Estimates, from a fitted model

ML-estimated a lattice parameter [Å]:
gadolinium titanium nickel oxide GdTi$_4$Ni$_3$O$_{12}$ (Im$\bar{3}$, No. 204): 7.52
LaGe2Os2 (I4/mmm): 4.235
TiMnCo2 (P4/mmm): 4.768
Sc$_2$SiNi (P6$_3$/mmc, No. 194): 5.415
Ti$_{4.6994}$Zr$_{0.4086}$Ge$_{2.165}$Hf$_{0.727}$ (P6$_3$/mcm, No. 193): 7.70
intermetallic TiNi$_{1.37}$Pd$_{0.15}$Al$_5$ (I4/mmm, No. 139): 4.422
K$_3$O$_7$Si$_2$Y (P6$_3$/mmc, No. 194): 6.72
Co5In (R-3m): 4.119
yttrium indium nitride Y$_3$InN (Pm$\bar{3}$m, No. 221): 4.778
magnesium tantalum oxide Mg$_2$Ta$_2$O$_7$ (Fd$\bar{3}$m, No. 227): 9.95
B4CBr6O (R3m): 10.69
intermetallic Co$_4$Fe$_{13}$Sm$_2$ (R$\bar{3}$m, No. 166): 7.07
neodymium niobium germanide NdNbGe$_3$ (P6$_3$/mmc, No. 194): 6.87
Zn$_3$B$_7$O$_{13}$F (R3c, No. 161): 9.98
RuSe$_{0.04}$S$_{1.93}$ (Pa$\bar{3}$, No. 205): 5.772
DyFe2.53Al0.47 (P6_3/mmc): 6.31